Machine-learning estimates, not calculations

[ML-HSE] HfO₂ (No. 29), Fᵢ–Niᵢ (remark: shallow levels aren't counted): (1-/0) thermodynamic transition level below the conduction band edge = 2.68 eV
[ML-HSE] diamond cubic Si (No. 227), Ag_Si–N_Si: binding energy Eb (Fermi level in the middle of the gap, positive = bound) = 1.88 eV